## Cr$_3$Ag/a-Al$_2$O$_3$, interfacial oxygen 2 nm⁻²
ML-r2SCAN results
remark: a learned potential made the glass
unrelaxed W$_{sep}$: 1.51 J m⁻²

## Zr$_3$W/a-ZrO$_2$, interfacial oxygen 7 nm⁻²
ML-r2SCAN results
remark: a learned potential made the glass
unrelaxed W$_{sep}$: 3.25 J m⁻²

## GaPt/a-HfO$_2$, interfacial oxygen 2 nm⁻²
ML-r2SCAN results
remark: a learned potential made the glass
unrelaxed W$_{sep}$: 2.31 J m⁻²

## Au$_3$Ru/a-HfO$_2$
ML-r2SCAN results
remark: a learned potential made the glass
unrelaxed W$_{sep}$: 0.70 J m⁻²

## crystalline InTiN$_2$/a-Al$_2$O$_3$, interfacial oxygen 4.5 nm⁻²
ML-r2SCAN results
remark: a learned potential made the glass
unrelaxed W$_{sep}$: 3.41 J m⁻²

## V$_3$Bi/a-SiO$_2$
ML-r2SCAN results
remark: a learned potential made the glass
unrelaxed W$_{sep}$: 0.14 J m⁻²

## La$_3$W/a-Al$_2$O$_3$
ML-r2SCAN results
remark: a learned potential made the glass
unrelaxed W$_{sep}$: 2.90 J m⁻²

## crystalline MoTiN$_2$/a-HfO$_2$, interfacial oxygen 2 nm⁻²
ML-r2SCAN results
remark: a learned potential made the glass
unrelaxed W$_{sep}$: 3.54 J m⁻²

## CdOs on amorphous Al2O3
ML-r2SCAN results
remark: a learned potential made the glass
unrelaxed W$_{sep}$: 0.63 J m⁻²

## crystalline Si3In on amorphous HfO2
ML-r2SCAN results
remark: a learned potential made the glass
unrelaxed W$_{sep}$: 1.70 J m⁻²

## Cu$_3$Fe/a-HfO$_2$
ML-r2SCAN results
remark: a learned potential made the glass
unrelaxed W$_{sep}$: 1.32 J m⁻²

## largely disordered HfRu/a-Al$_2$O$_3$
ML-r2SCAN results
remark: a learned potential made the glass
unrelaxed W$_{sep}$: 3.81 J m⁻²